Estimates for ideal, clean interfaces

crystal & method & remark & W_sep [J m-2] \\
\hline
LaGa₂(101̄2) (P6/mmm) grown on CdS(110) (F4̄3m) & estimated r2SCAN+rVV10 & this method failed a lab check: work of separation & 1.67 \\
Si₃N₄(101̄0) (P31c) grown on Pr₂O₃(110) (Ia3̄) & estimated r2SCAN+rVV10 & - & 2.46 \\